* CdHoLiP2 (P-3m1, No. 164): ML-r2SCANh (remark: without LO-TO splitting) highest zone-center phonon 378 cm-1